ML h-BN in contact with Sb (0001) by ML-r2SCAN+rVV10 => ideal work of separation (unrelaxed) 0.23 J/m²
Na0.5Ag0.5TaO3/LaInO3 heterojunction, (001) orientation, at the in-plane lattice constant of PbSn0.75Ti0.25O3 by an ML model of a dielectric-dependent hybrid + spin-orbit coupling (remark: this method failed a lab check) => barrier height for electrons going from Na0.5Ag0.5TaO3 to LaInO3 1.11 eV
Cu (001) coating on C54-structured TiSi2 (010) by ML-r2SCAN+rVV10 (remark: this method failed a lab check) => interfacial cleavage energy 3.13 J/m²
PtSn2–Ga2AsP (001) interface by ML-r2SCAN with HSE06 band edges (remark: this method failed a lab check) => φBn 1.23 eV
RuAl (110) coating on ε-TaN-structured TaN (11−20) by ML-r2SCAN+rVV10 (remark: this method failed a lab check) => interfacial cleavage energy 2.90 J/m²
RbGaP2 (P21), (120) surface, from the bulk band edges by ML-HSE06 => ionisation energy 3.95 eV
Zn6Pt5Mn (Cmmm), (021) face by ML-RPBE => ΔE_S (RPBE) -1.12 eV
PuNa2Cs2Te4 (P1) by ML-r2SCAN+rVV10 => electron band mass 10.7 m_e
MnPmSrAsO6 (Pc) by ML-r2SCAN+U and HSE06 => high-frequency dielectric constant ε∞ 4.08
TiPt8–SiGe (110) interface by ML-r2SCAN with HSE06 band edges (remark: this method failed a lab check) => φBn 0.82 eV
InOI in bilayer form by ML-r2SCAN+rVV10 (remark: this method failed a lab check) => reversible work of separation per unit interface area 0.227 J/m²
Tl4SbAsO7 (Fdd2) by ML-GW (G₀W₀@r2SCAN) => estimated band-gap energy 3.29 eV